Output of a DFT surrogate for materials that may not exist (not calculations).

Calculations on Ag1 Fe1 O8 S1 W1 [I4] with ML-r²SCAN+U yield an A<sub>U</sub> of 1.96.
Calculations on Ni1 Pd2 Rh1 Y3 Zn1 [Cmmm] with ML-r²SCAN yield an A<sub>U</sub> of 0.52.
With ML-r²SCAN, we obtain for intermetallic Hf<sub>2</sub>Ag<sub>2</sub>Zn [I4/mmm] an A<sub>U</sub> of 2.13.
With ML-r²SCAN, we obtain for intermetallic Zn<sub>18</sub>In<sub>15</sub>Fe<sub>3</sub>Pd<sub>8</sub> [R3m] an A<sub>U</sub> of 0.38.
With ML-r²SCAN, we obtain for O26 Si4 Sr3 Ta6 [P-62m] an A<sub>U</sub> of 0.64.
Calculations on intermetallic Mg<sub>2</sub>Zn<sub>3</sub>In<sub>4</sub>Ag<sub>3</sub> [P3m1] with ML-r²SCAN yield an A<sub>U</sub> of 1.28.
Calculations on intermetallic Mg<sub>3</sub>TiIr<sub>4</sub> [P4/mmm] with ML-r²SCAN yield an A<sub>U</sub> of 0.157.
Calculations on intermetallic Y<sub>3</sub>Co<sub>2</sub>Al<sub>9</sub> [Immm] with ML-r²SCAN yield an A<sub>U</sub> of 0.175.